Machine-learning estimates for known or invented materials (not simulated directly).

[ML-r²SCAN] KDy(CO3)2 in C2/c, (001) surface, from the bulk band edges (remark: 4f levels left out): ionization energy = 7.07 eV
[ML-HSE] Eu5(PO4)3Cl in P63/m, (10-12) surface, from the bulk band edges: ionization energy = 3.84 eV
[ML-r²SCAN] CaBa₂O₃ in P3̄m1, (101̄2) face, from the bulk band edges: ionization energy = 3.49 eV
[ML-r2SCAN+rVV10] SrSe₃ in P4̄2₁m, (101) face, from the bulk band edges: ionization energy = 5.10 eV